| Formula | Symmetry | Functional | C12 [GPa] |
|---|---|---|---|
| AgPbF₄ | No. 140 | ML-r²SCAN | 55 |